Q: What does ML-r2SCAN shifted to the HSE06 gap give for SmBi2O4Br (space group P4/mmm)?
A: The refractive index at 589 nm (across c) is 2.4.